Machine-learning estimates, not calculations

According to ML-estimated hybrid DFT (HSE06), a defect pair of Al-site Ga and interstitial vanadium in θ-Al2O3 (remark: shallow levels aren't counted) has an E(+2/+1) - E_VBM of 3.41 eV. According to ML-estimated hybrid DFT (HSE06), a N–Zn defect pair (N_O–Zn_Zr) in zircon-type ZrSiO4 has a complex binding energy for (N_O-Zn_Zr)[+4] formed from N_O[+4] + Zn_Zr[0] (> 0 is attractive) of 3.43 eV. At the ML-predicted hybrid DFT (HSE06) level, a Hf–Zn defect pair (Hf_C–Zn_Si) in 3C-SiC shows a complex binding energy for Fermi level in the middle of the gap (> 0 is attractive) of 2.74 eV. According to ML-predicted DFT (r2SCAN), Sb_i diffusion in bixbyite Sc2O3 (space group Ia-3, No. 206) (-1 charge state) has a migration barrier of 1.23 eV. At the ML-estimated hybrid DFT (HSE06) level, a Si–Zn defect pair (Si_N–Zn_Ga) in wurtzite GaN (space group P6_3mc, No. 186) shows a complex binding energy for (Si_N-Zn_Ga)[−2] formed from Si_N[−1] + Zn_Ga[−1] (> 0 is attractive) of -0.49 eV. At the ML-hybrid DFT (HSE06) level, an As–Fe defect pair (As_Ti–Fe_Ti) in tetragonal SrTiO3 (remark: shallow levels aren't counted) shows an E(+3/+2) - E_VBM of 0.34 eV. At the ML-predicted hybrid DFT (HSE06) level, a B–Ru defect pair (B_Si–Ru_Si) in diamond cubic Si (space group Fd-3m, No. 227) (remark: shallow levels aren't counted) shows an E(+1/0) - E_VBM of 0.84 eV. According to estimated hybrid DFT (HSE06), a Ba–Cu defect pair (Ba_Zr–Cu_i) in monoclinic ZrO2 (space group P2_1/c, No. 14) (remark: shallow levels aren't counted) has an E(+1/0) - E_VBM of 1.16 eV. According to estimated hybrid DFT (HSE06), a Be–Co defect pair (Be_i–Co_i) in ferroelectric orthorhombic HfO2 has a complex binding energy for (Be_i-Co_i)[+3] formed from Be_i[+2] + Co_i[+1] (> 0 is attractive) of -0.14 eV. According to ML-DFT (r2SCAN), Ba migration by the vacancy mechanism in C (space group Fd-3m) (diamond-cubic, on C's site, paired with a vacancy of C, charge -4) has a migration barrier of 7.27 eV. At the ML-predicted hybrid DFT (HSE06) level, a Mn–Mn defect pair (Mn_Al–Mn_i) in w-AlN shows a complex binding energy for neutral pair from neutral constituents (> 0 is attractive) of 2.53 eV. According to surrogate hybrid DFT (HSE06), As on Ge's site next to La on Ge's site in rutile GeO2 (space group P42/mnm) has a complex binding energy for Fermi level in the middle of the gap (> 0 is attractive) of 0.68 eV. According to ML-hybrid DFT (HSE06), a Sn–N defect pair (Sn_Si–N_i) in α-quartz SiO2 has a complex binding energy for (Sn_Si-N_i)[+2] formed from Sn_Si[0] + N_i[+2] (> 0 is attractive) of 0.42 eV. At the ML-hybrid DFT (HSE06) level, a C–Sn defect pair (C_Ga–Sn_Ga) in zinc blende GaP (space group F-43m, No. 216) shows a complex binding energy for neutral pair from neutral constituents (> 0 is attractive) of 1.23 eV. At the estimated hybrid DFT (HSE06) level, a C–F defect pair (C_B–F_N) in hexagonal BN shows a complex binding energy for (C_B-F_N)[+1] formed from C_B[+1] + F_N[0] (> 0 is attractive) of 1.6 eV. According to ML-DFT (r2SCAN), Fe migration by the interstitial mechanism in Si3N4 (space group P63/m) (β-phase, charge +3) has a migration barrier of 0.39 eV. At the estimated hybrid DFT (HSE06) level, a Sn–Zn defect pair (Sn_Ti–Zn_Ti) in rutile TiO2 shows a complex binding energy for Fermi level in the middle of the gap (> 0 is attractive) of -0.04 eV. At the estimated hybrid DFT (HSE06) level, a Sc–Si defect pair (Sc_Ca–Si_Ca) in fluorite CaF2 (remark: shallow levels aren't counted) shows an E(+3/+1) - E_VBM of 6.12 eV. At the ML-predicted hybrid DFT (HSE06) level, La on Si's site next to a vacancy of N in Si2N2O (space group Cmc21) shows a complex binding energy for Fermi level in the middle of the gap (> 0 is attractive) of 3.05 eV. According to ML-hybrid DFT (HSE06), an As–Be defect pair (As_Ga–Be_Ga) in zinc blende GaAs (space group F-43m, No. 216) (remark: shallow levels aren't counted) has an E(+1/0) - E_VBM of 0.71 eV. According to surrogate DFT (r2SCAN), Al_i diffusion in zinc blende ZnS (space group F-43m, No. 216) (+3 charge state) has a migration barrier of 1.49 eV. According to ML-estimated DFT (r2SCAN), In_i diffusion in rhombohedral LaAlO3 (space group R-3c, No. 167) (+1 charge state) has a migration barrier of 1.12 eV. According to ML-hybrid DFT (HSE06), a Mg–N defect pair (Mg_Mo–N_i) in molybdenite (MoS2) (space group P6_3/mmc, No. 194) (remark: shallow levels aren't counted) has an E(+1/0) - E_VBM of 0.09 eV. According to ML-estimated hybrid DFT (HSE06), As on Ge's site next to interstitial Li in diamond-cubic Ge (space group Fd-3m) (remark: shallow levels aren't counted) has an E(+2/0) - E_VBM of 0.56 eV.